Output of a DFT surrogate for materials that may not exist.

According to ML-r²SCAN, Ca₃Pd₃Zn₂Ga (P-62m) has an interband contribution to ε_2 at 1.5 eV of 19.2.

According to ML-r²SCAN+rVV10, Zr₂SbSe₂ (R-3m) has an interband contribution to ε_2 at 1.5 eV of 10.5.

According to ML-r²SCAN, Ta2PtN (P63/mmc) has an interband contribution to ε_2 at 1.5 eV of 26.7.

At the ML-r²SCAN level, YHfSi₂RuAu (P-62m) shows an interband contribution to ε_2 at 1.5 eV of 20.1.

At the ML-r²SCAN level, Ag₂Zn₃ (I4/mmm) shows an interband contribution to ε_2 at 1.5 eV of 10.3.

At the ML-r²SCAN level, EuMgZnN₂ (P3m1) shows an interband contribution to ε_2 at 1.5 eV of 2.94.

According to ML-r²SCAN, Dy₂Ni₃Ga₅ (Cm) has an interband contribution to ε_2 at 1.5 eV of 24.5.

At the ML-r²SCAN level, Rh₃CdSn₄ (Pm) shows an interband contribution to ε_2 at 1.5 eV of 21.4.

At the ML-r²SCAN level, Sr2Ag3CuSn4 (P-4m2) shows an interband contribution to ε_2 at 1.5 eV of 12.2.

According to ML-r²SCAN, Sn₂SrIn₂ (C2/m) has an interband contribution to ε_2 at 1.5 eV of 30.7.

At the ML-r²SCAN+rVV10 level, La₂SiTe (R-3m) shows an interband contribution to ε_2 at 1.5 eV of 9.4.

At the ML-r²SCAN level, YCuInZn (Cm) shows an interband contribution to ε_2 at 1.5 eV of 26.8.